# Surrogate-model predictions for possibly hypothetical materials

Q: What does ML-r2SCAN give for BaPbO3 (010) (space group Cmcm)?
A: The surface energy γ is 0.71 J m⁻².

Q: What does ML-r2SCAN+rVV10 give for Ta2NiB2 (110) (space group P4/mbm)?
A: The surface energy γ is 3.63 J m⁻².

Task: estimate the ML-PBEsol result for the (010) surface of AuSbO (space group Pcca).
Answer: surface energy γ 0.24 J m⁻²

Task: estimate the ML-r2SCAN result for CaCdO2 (100) (space group Pna2_1).
Answer: surface energy γ 0.88 J m⁻²

Q: What does ML-r2SCAN+rVV10 give for the (100) surface of CsSeCN (space group Pnma)?
A: The surface energy γ is 0.20 J m⁻².

Q: What does ML-r2SCAN give for the (021) surface of Sc4Ni3Ir (space group Pmmm)?
A: The surface energy γ is 1.67 J m⁻².

Task: estimate the ML-r2SCAN result for Be3P4O3 (221) (space group Pm-3n).
Answer: surface energy γ 0.41 J m⁻²

Task: estimate the ML-r2SCAN result for ZrMg3Sb3 (10-12) (space group P6_3/mmc).
Answer: surface energy γ 0.52 J m⁻²

Task: estimate the ML-r2SCAN result for Sr7Ru8O24 (111) (space group Pm-3m).
Answer: surface energy γ 1.34 J m⁻²

Task: estimate the ML-r2SCAN result for the (010) surface of Rb16Ag8O21 (space group P1).
Answer: surface energy γ 0.30 J m⁻²

Q: What does ML-r2SCAN give for Al4GeAs2Se (100) (space group P-42m)?
A: The surface energy γ is 0.85 J m⁻².

Q: What does ML-r2SCAN give for La3Pd2Sn2 (111) (space group Pbcm)?
A: The surface energy γ is 0.94 J m⁻².

Task: estimate the ML-r2SCAN result for Mn2SiS6 (001) (space group C2/m).
Answer: surface energy γ 0.05 J m⁻²

Task: estimate the ML-r2SCAN result for the (112) surface of AgHf14ZrO32 (space group P1).
Answer: surface energy γ 1.35 J m⁻²

Q: What does ML-r2SCAN give for VIrGa4 (010) (space group Pmmn)?
A: The surface energy γ is 1.44 J m⁻².

Task: estimate the ML-r2SCAN result for Mg4Cd2Al3 (111) (space group Amm2).
Answer: surface energy γ 0.67 J m⁻²

Q: What does ML-r2SCAN give for O3Nb (011) (space group P2/m)?
A: The surface energy γ is 0.50 J m⁻².

Q: What does ML-r2SCAN give for the (11-20) surface of MnCo2Ga4 (space group R-3m)?
A: The surface energy γ is 1.48 J m⁻².

Q: What does ML-r2SCAN give for MgNiH4 (301) (space group I4/mcm)?
A: The surface energy γ is 0.60 J m⁻².

Task: estimate the ML-r2SCAN result for LaRhGa (30-32) (space group P-62m).
Answer: surface energy γ 1.07 J m⁻²

Task: estimate the ML-r2SCAN result for the (010) surface of MgWC (space group Cmcm).
Answer: surface energy γ 0.93 J m⁻²

Task: estimate the ML-r2SCAN+rVV10 result for H5C6Se4N7 (111) (space group P23).
Answer: surface energy γ 0.23 J m⁻²

Q: What does ML-r2SCAN give for CaGe2O5 (011) (space group C2/c)?
A: The surface energy γ is 1.13 J m⁻².

Task: estimate the ML-r2SCAN result for the (101) surface of Gd5Y5P8O2 (space group I4).
Answer: surface energy γ 1.06 J m⁻²